Rough figures, taken from calculations and perturbed at random

formula & symmetry & case & theory & remark & result \\
\hline
diamond cubic silicon & Fd-3m, no. 227 & Fe_{i}–Al_{Si} pair & approximate HSE06 & - & association energy for neutral pair from neutral constituents (positive = bound) 1.87 eV \\
ferroelectric orthorhombic hafnium oxide & - & F_{O}–Al_{Hf} pair & approximate HSE06 & - & association energy for (Al_{Hf}–F_{O})^× formed from Al_{Hf}′ + F_{O}^• (positive = bound) 0.8 eV \\
4H-silicon carbide & P63mc, no. 186 & Sc_{Si}–Cl_{C} pair & approximate HSE06 & - & association energy for Fermi energy at the conduction band edge (positive = bound) 0.72 eV \\
sapphire (alumina) & - & C_{O}–C_{O} pair & approximate HSE06 & C_O–C_O(+6) may not be converged; a level of C_O–C_O may be missing & association energy for (C_{O}–C_{O})^•••••• formed from C_{O}^••• + C_{O}^••• (positive = bound) 0.68 eV \\